Learned estimates of DFT results for possibly hypothetical materials.

- WIr3/Si (111) interface, with interfacial Pd: ML-r2SCAN energy per unit interface area 0.04 J/m^2
- Y5Si3/ZnSe (001) interface: ML-r2SCAN energy per unit interface area -1.43 J/m^2
- YPt2/CdSe (0001) interface: ML-r2SCAN energy per unit interface area -0.14 J/m^2
- LaSi/AlGaN2 (0001) interface: ML-r2SCAN energy per unit interface area 0.65 J/m^2
- IrGe/H-terminated diamond (111) interface: ML-r2SCAN energy per unit interface area 0.34 J/m^2
- CuAl/AlGaAs2 (001) interface: ML-r2SCAN energy per unit interface area 1.06 J/m^2
- Zr3Si2/InGaAs2 (001) interface: ML-r2SCAN energy per unit interface area 0.00 J/m^2
- NbPd3/Si (111) interface: ML-r2SCAN energy per unit interface area -0.25 J/m^2